A fitted model's guesses:

Calculations on Li₄MnRuO₆ in No. 5 with ML-r2SCAN+U yield a largest spin moment within a sphere of 2.85 μB.
With ML-r²SCAN, we obtain for CaIrZn2 in Cmcm a largest spin moment within a sphere of 0.25 μB.
Calculations on Fr₃Ag₂NiCl₉ in No. 164 with ML-r2SCAN+U+rVV10 yield a largest spin moment within a sphere of 1.56 μB.
Calculations on Cu₄NiAl₅ in No. 123 with ML-r²SCAN yield a largest spin moment within a sphere of 0.36 μB.
Calculations on BaSnIrO₆ in No. 163 with ML-r²SCAN yield a largest spin moment within a sphere of 1.17 μB.
Calculations on BaGd₂PdO₅ in No. 14 with ML-r²SCAN yield a largest spin moment within a sphere of 6.95 μB.
With ML-r2SCAN+U, we obtain for Mg₂MnCeO₆ in No. 14 a largest spin moment within a sphere of 2.64 μB.
Calculations on CuGeF₆ in No. 2 with ML-r²SCAN yield a largest spin moment within a sphere of 0.80 μB.
Calculations on NiVSi₂O₇ in No. 1 with ML-r2SCAN+U yield a largest spin moment within a sphere of 1.69 μB.
Calculations on Th21Nb4ZnFe14Ru33 in Cm with ML-r²SCAN yield a largest spin moment within a sphere of 2.87 μB.
Calculations on CoMg₃ in No. 187 with ML-r²SCAN yield a largest spin moment within a sphere of 1.71 μB.
Calculations on CrIrAsO6 in P42/mmc with ML-r²SCAN yield a largest spin moment within a sphere of 2.28 μB.